# Neural-network predictions (not first-principles results)

(100) HfGeO4 surface (I41/amd, No. 141), from the bulk band edges; ML-DFT-r2SCAN; VBM depth below vacuum: 8.36 eV